{"compound": "Rh4 Zn3 Zr1", "space_group": "R-3m, no. 166", "method": "ML-r2SCAN", "predicted band gap [eV]": 0.00}
{"compound": "Ba1 In2 O4", "space_group": "P2_1/c, no. 14", "system": "substitutional Sn on the In site", "method": "ML-r²SCAN with HSE06 band edges", "remark": "further charges may be stable", "transition level above valence band (+1/0) [eV]": 2.67}